Surrogate-model predictions

- Si (Fd-3m), H_Si + V_Si complex carrying total charge +1, diamond-cubic: ML-r2SCAN migration enthalpy 1.62 eV
- α-quartz SiO2, nearest-neighbor pair of a Li interstitial and an extra, interstitial Li atom: ML-HSE06 (remark: shallow levels aren't counted) transition level above valence band (+2/0) 4.97 eV
- A-type La2O3, nearest-neighbor pair of an extra, interstitial F atom and Y substituting for La: surrogate HSE06 (remark: shallow levels aren't counted) location of ε(0/-1) above the valence band edge 0.98 eV
- 4H-SiC, one K atom in an interstitial position and P substituting for Si on neighbouring sites: ML-estimated HSE06 (remark: shallow levels aren't counted) energy of the +2/0 transition above the valence band top 2.77 eV
- diamond, 1NN complex of one Co atom in place of a host C atom with F substituting for C: surrogate HSE06 fixed-charge binding energy for Co_C(-1) + F_C(0) → Co_C–F_C(-1) 5.12 eV
- wurtzite GaN, yttrium on the gallium site beside carbon substituting for gallium: ML-HSE06 binding energy (attraction positive) for C_Ga(+1) + Y_Ga(0) → C_Ga–Y_Ga(+1) 0.6 eV
- cubic CaF2, Al on Ca's site next to N on F's site: estimated HSE06 stabilization energy of the pair in Al_Ca(+1) + N_F(0) → Al_Ca–N_F(+1) 1.09 eV
- zinc-blende GaAs, complex of F at an interstitial site and La substituting for Ga at nearest-neighbour separation: ML-predicted HSE06 complex binding energy, La_Ga(0) + F_i(-1) → La_Ga–F_i(-1) 0.45 eV
- zircon (ZrSiO4), complex of the N_i defect and In occupying one Zr site at nearest-neighbour separation: surrogate HSE06 (remark: shallow levels aren't counted) (-2/-3) level measured from the valence band maximum 5.34 eV
- hafnon, HfSiO4, nearest-neighbor pair of Ti substituting for Hf and As at an O site: ML-HSE06 binding energy of the +1 complex 1.02 eV
- BN, Cr(i) carrying total charge +1, zinc-blende: ML-predicted r2SCAN migration barrier 1.92 eV
- rock-salt MgO, Sc_Mg-Cl_i complex: estimated HSE06 equilibrium binding energy at the valence band's top -0.37 eV
- beta-Ga2O3, Ti at a site normally held by Ga with an extra Be atom between lattice sites as its nearest neighbour: ML-estimated HSE06 binding energy for all-neutral constituents 0.09 eV
- monoclinic HfO2 (P21/c), Al_Hf-P_Hf complex: estimated HSE06 (remark: shallow levels aren't counted) 0/-2 ionization level above the VBM 4.3 eV
- monoclinic ZrO2 (P21/c), B at a site normally held by Zr and a single Si atom replacing Zr on neighbouring sites: estimated HSE06 (remark: shallow levels aren't counted) thermodynamic charge transition level (0/-1) from the valence band 1.13 eV
- TaN (P-6m2), Ru hopping via vacancies, WC-type, on N's site, paired with a vacancy of N: estimated r2SCAN long-range migration barrier 4.88 eV
- Al2O3, C in interstitial configuration carrying total charge +4, θ-phase: surrogate r2SCAN activation energy for migration 1.72 eV
- HfZrO4 (Pc), Sb_Hf substitution paired with yttrium on the hafnium site, an ordered alloy: ML-estimated HSE06 binding energy (Fermi level at the host's own trapped hole's level) -0.01 eV
- wurtzite AlN (P63mc), V_Al-Ni_i pair: ML-HSE06 (remark: shallow levels aren't counted) transition level above valence band (-2/-3) 4.61 eV
- Y3Al5O12, Sb(i)(-1), garnet: ML-HSE06 kinetic barrier to long-range diffusion 0.69 eV
- cubic Y2O3 (Ia-3), nearest-neighbour configuration of an extra Fe atom between lattice sites and a single Hf atom replacing Y: ML-estimated HSE06 pair binding energy for a Fermi level at the conduction band's bottom 0.35 eV
- zinc-blende SiGe (F-43m), nearest-neighbour configuration of one Se atom in place of a host Si atom and Sb occupying one Si site, an ordered alloy: surrogate HSE06 (remark: shallow levels aren't counted) transition level for +1/0 relative to the VBM 1.07 eV
- zinc-blende ZnSe, diffusing Ru interstitials, q = +4: ML-estimated r2SCAN diffusion barrier 1.44 eV
- zinc-blende CdTe, As on the Cd site paired with substitutional Si on the Cd sublattice: ML-estimated HSE06 binding energy of the neutral pair 0.83 eV